Estimated by a model fitted to DFT

[ML-predicted r2SCAN+rVV10] film of La(111) on matlockite-structured LaOBr(001) (remark: this method failed a lab check: a work of adhesion's change between two substrates): work of separation = 0.59 J/m²
[ML-predicted r2SCAN+rVV10] film of Pd(111) on fluorite-structured ThO2(110) (remark: this method failed a lab check: a work of adhesion's change between two substrates): work of separation = 1.38 J/m²
[ML-predicted r2SCAN+rVV10] P4/nmm NdOBr(001) on P4/nmm ThOTe(001): work of separation = 0.39 J/m²
[ML-predicted r2SCAN+rVV10] α-Pa(101)/hexagonal TaSi2(10-10) interface: work of separation = 4.19 J/m²
[ML-predicted r2SCAN+rVV10] cubic Co2MnSi(110)/tetragonal Zr3Te(100) interface: work of separation = 3.11 J/m²
[ML-predicted r2SCAN+rVV10] Fm-3m Au(111) on Pm-3m LaPb3(110): work of separation = 1.85 J/m²
[ML-predicted r2SCAN+rVV10] rhombohedral Y2C(0001)/D03 Fe3Si(111) interface: work of separation = 2.78 J/m²
[ML-predicted r2SCAN+rVV10] Pa-3 PdSb2(110) on Fm-3m Rh(111): work of separation = 2.92 J/m²
[ML-predicted r2SCAN+rVV10] Pnma Fe3C(010) on P63/mmc Ti2GaN(0001): work of separation = 4.92 J/m²
[ML-predicted r2SCAN+rVV10] P-3m1 ZrSe2(0001) on Pnma SnS(100): work of separation = 0.36 J/m²
[ML-predicted r2SCAN+rVV10] P63/mmc Re(10-10) on Ibam SiS2(010) (remark: this method failed a lab check: work of separation): work of separation = 2.01 J/m²
[ML-predicted r2SCAN+rVV10] perovskite LaRhO3(100)/mullite-type Bi2Al4O9(010) interface: work of separation = 0.79 J/m²